Estimates, from a fitted model

# ML-estimated Debye temperature [K]; ML-estimated bulk modulus [GPa]; ML-estimated thermal conductivity [W/(m K)]; ML-estimated formation enthalpy [eV/atom]; ML-estimated T_m [kelvin]
Ga3Pr | 280 69 22.1 -0.61 1345
ZnMo | 400 170 40.8 -0.03 1684
Ni2.99Y0.01Sb2 | 310 129 21.3 -0.28 1312
AgAsZn | 230 75 1.57 -0.13 1017
Al2FeSc2 | 440 98 7.0 -0.45 1446
Ir2Ti3Ta2C6 | 480 281 13.5 -0.61 2393
Au0.3Al0.7Te2 | 180 30.3 1.09 -0.34 1011
Ti2.3Ni2Sn0.7 | 370 157 6.1 -0.47 1541
C2O7Sc2 | 590 116 6.8 -2.66 1508
DyOs2 (P63/mmc) | 270 223 10.3 -0.29 2625
PbWSeO6 | 240 53 1.21 -1.57 1059
La0.9Pr0.1Sb (Fm-3m) | 220 61 1.76 -1.33 2068
NbLa2F11 | 310 51 1.47 -3.90 984
Pt3Y2P4 | 300 158 7.1 -1.14 1660
TmGa4Si12 | 430 88 18.6 -0.08 1029
NiFeCrAlMn (Pm-3m) | 450 134 8.6 -0.22 1452